Estimates for ideal, clean interfaces

[ML-predicted r2SCAN+rVV10] Fm-3m Pt(111) on I-42d CuBS2(110) (remark: this method failed a lab check: work of separation): work of separation W_sep = 1.73 J m-2
[ML-predicted r2SCAN+rVV10] Fm-3m NdSb(100) on Pmmn RuB2(001): work of separation W_sep = 2.63 J m-2
[ML-predicted r2SCAN+rVV10] tantalum diboride (10-11) [P6/mmm]/SrBiO3(10-1) [P21/c] (remark: this method failed a lab check: work of separation): work of separation W_sep = 2.78 J m-2
[ML-predicted r2SCAN+rVV10] diplatinum silicide (101) [I4/mmm]/Cu3Au(111) [Pm-3m]: work of separation W_sep = 2.7 J m-2
[ML-predicted r2SCAN+rVV10] MgCu2(111) [Fd-3m]/sodium phosphide (10-10) [P63/mmc] (remark: this method failed a lab check: work of separation): work of separation W_sep = 1.43 J m-2
[ML-predicted r2SCAN+rVV10] YCu5(10-10) [P6/mmm]/molybdenum disulfide (0001) [P63/mmc] (remark: this method failed a lab check: work of separation): work of separation W_sep = 1.42 J m-2
[ML-predicted r2SCAN+rVV10] trinickel silicide (111) [Pm-3m]/terbium(10-11) [P63/mmc]: work of separation W_sep = 3.37 J m-2
[ML-predicted r2SCAN+rVV10] P-3m1 MgBr2(0001) on P-3m1 ThCu2P2(0001): work of separation W_sep = 0.46 J m-2